Estimated by a model fitted to DFT

Within ML-HSE06, the Cl_O-F_N pair in orthorhombic Si2N2O is found to have a fixed-charge binding energy (q = +3) of -0.98 eV.

P on N's site next to Sn on Ga's site in wurtzite GaN was studied in ML-HSE06, where its charge-conserving binding energy for P_N(0) + Sn_Ga(+1) → P_N–Sn_Ga(+1) equals -0.06 eV.

Substitutional Cl on the As site in the first coordination shell of N substituting for As in cubic GaAs was studied in ML-HSE06, where its binding energy associated with Cl_As(+1) + N_As(0) → Cl_As–N_As(+1) equals 0.26 eV.

An empty O lattice site next to Li at an interstitial site in α-quartz SiO2 was studied in surrogate HSE06, where its charge-conserving binding energy for v_O(+2) + Li_i(+1) → v_O–Li_i(+3) equals -1.63 eV.